These calculated values have been blurred a little, so none is exact

Within approximate HSE06, F on N's site next to Zn on Ga's site in wurtzite GaN (space group P63mc) is found to have a transition level ε(+/−) measured from the VBM of 3.05 eV. Titanium incorporated on the zirconium sublattice in monoclinic ZrO2 (space group P21/c) was studied in approximate HSE06, where its transition level ε(+/0) measured from the VBM equals 0.75 eV. Fluorine incorporated on the oxygen sublattice adjacent to nitrogen incorporated on the oxygen sublattice in cassiterite (SnO2) was studied in approximate HSE06, where its transition level ε(+/0) measured from the VBM equals 1.22 eV. Fluorine incorporated on the oxygen sublattice adjacent to phosphorus incorporated on the silicon sublattice in α-quartz SiO2 (space group P3221) was studied in approximate HSE06, where its transition level ε(0/2−) measured from the VBM equals 7.85 eV. A hydrogen interstitial in cubic BAs (space group F-43m) was studied in approximate HSE06, where its transition level ε(+/0) measured from the VBM equals 0.81 eV. Within approximate HSE06, a hafnium monovacancy adjacent to a hydrogen interstitial in baddeleyite-type HfO2 (remark: the host may rearrange around v_Hf–H_i(0)) is found to have a transition level ε(0/−) measured from the VBM of 2.08 eV. Within approximate HSE06, boron incorporated on the silicon sublattice adjacent to vanadium incorporated on the silicon sublattice in 4H-SiC is found to have a transition level ε(−/2−) measured from the VBM of 1.85 eV. Scandium incorporated on the aluminum sublattice adjacent to zirconium incorporated on the aluminum sublattice in w-AlN was studied in approximate HSE06, where its transition level ε(+/0) measured from the VBM equals 4.65 eV. Lithium incorporated on the magnesium sublattice adjacent to scandium incorporated on the magnesium sublattice in periclase (MgO) was studied in approximate HSE06, where its transition level ε(+/0) measured from the VBM equals -0.01 eV. A substitutional nitrogen impurity adjacent to a hydrogen interstitial in diamond-cubic Ge (space group Fd-3m) was studied in approximate HSE06 (remark: at or just beyond a band edge in HSE06), where its transition level ε(+/0) measured from the VBM equals -0.44 eV. Antimony incorporated on the germanium sublattice adjacent to a germanium monovacancy in tetragonal GeO2 was studied in approximate HSE06, where its transition level ε(2−/3−) measured from the VBM equals 1.81 eV. Within approximate HSE06, lanthanum incorporated on the zirconium sublattice adjacent to yttrium incorporated on the zirconium sublattice in zircon (ZrSiO4) is found to have a transition level ε(−/2−) measured from the VBM of 0.58 eV.